Rough figures, taken from calculations and perturbed at random.

For the (3+/0) transition level above the valence band of Ga on As's site next to Mg on Ga's site in zinc-blende GaAs (F-43m), approximate r2SCAN yields -0.6 eV.
Based on approximate HSE06, the (-/2-) double acceptor level above the valence band for a pair made of interstitial C and substitutional Mg in cubic diamond (carbon) is estimated at 4.42 eV.
The table lists the approximate r2SCAN (-/2-) double acceptor level above the valence band for a pair made of La at the Al position and C at the Al position in α-aluminum oxide (R-3c) as 4.85 eV.
Based on approximate r2SCAN, the (0/-) acceptor level above the valence band for a pair made of a vacancy on the Se sublattice and P at the Se position in 2H-tungsten diselenide (P63/mmc) is estimated at -0.02 eV.
According to approximate HSE06, the (2+/+) double donor level above the valence band for a pair made of Zn at the Ga position and N at the O position in beta-gallium(III) oxide (remark: N_O–Zn_Ga(+1) is lower with its parts further apart; N_O–Zn_Ga(+1) has rearranged away from the named sites; the host may rearrange around N_O–Zn_Ga(+1)) equals 1.81 eV.
In the approximate r2SCAN description of C on O's site next to Y on Hf's site in HfZrO4 (Pc, an ordered alloy) (remark: the host may rearrange around C_O–Y_Hf(+5); C_O–Y_Hf(+5) may not be converged; the host may rearrange around C_O–Y_Hf(+3)), the (5+/3+) transition level above the valence band is 1.5 eV.
Approximate r2SCAN (2+/+) double donor level above the valence band for a pair made of the H interstitial and a vacancy on the Hf sublattice in ordered Hf0.5Zr0.5O2 (Pc, compositionally ordered alloy) (remark: the host may rearrange around v_Hf–H_i(+2); a lower state of v_Hf–H_i(+2) may be missing; the host may rearrange around v_Hf–H_i(+1)): about 0.1 eV.
Our approximate r2SCAN estimate of the (2-/3-) triple acceptor level above the valence band for a pair made of a vacancy on the Si sublattice and P at the Si position in zinc-blende Si0.5Ge0.5 (compositionally ordered alloy) (remark: P_Si–v_Si(-2) can rearrange into a lower defect; P_Si–v_Si(-3) can rearrange into a lower defect; P_Si–v_Si can rearrange into a lower defect) is 1.5 eV.
System: a pair made of the H interstitial and Mo at the W position in 2H-tungsten diselenide; functional: approximate r2SCAN; (+/0) donor level above the valence band: 0.6 eV.
In the approximate r2SCAN description of a pair made of W at the Hf position and N at the O position in ordered Hf0.5Zr0.5O2 (Pc, compositionally ordered alloy) (remark: a level of N_O–W_Hf may be missing), the (-/3-) transition level above the valence band is about 4.43 eV.
Here the (+/0) donor level above the valence band for a pair made of Mg at the In position and Al at the In position in c-indium(III) oxide (remark: the host may rearrange around Al_In–Mg_In(+1)) is given by approximate HSE06 as about 0.5 eV.
Property: (-/2-) double acceptor level above the valence band; system: a pair made of Hf at the Al position and F at the O position in corundum (aluminum oxide); approximate r2SCAN value: 6.5 eV.
System: a pair made of Zr at the Sc position and F at the O position in cubic scandia (Ia-3); functional: approximate HSE06; (2+/+) double donor level above the valence band: 4.79 eV.
For a pair made of the Cu interstitial and Mg at the Al position in α-aluminum oxide (remark: the host may rearrange around Mg_Al–Cu_i(-2); Mg_Al–Cu_i can rearrange into a lower defect), the approximate r2SCAN (0/2-) transition level above the valence band is about 6.57 eV.
Estimated (2+/+) double donor level above the valence band for a pair made of Ta at the Zr position and Sc at the Zr position in monoclinic zirconium dioxide (P21/c) (approximate PBE0): about 0.3 eV.
We consider a pair made of the H interstitial and S at the O position in beta-gallium(III) oxide, for which the approximate PBE0 (3+/+) transition level above the valence band is 1.73 eV.
In the case of a pair made of a vacancy on the O sublattice and N at the O position in monoclinic hafnia (P21/c), the (0/-) acceptor level above the valence band from approximate HSE06 is about 4.65 eV.
For a pair made of Ti at the Al position and Si at the Al position in alpha-aluminum oxide (R-3c), the approximate PBE0 (0/-) acceptor level above the valence band is about 7.71 eV.
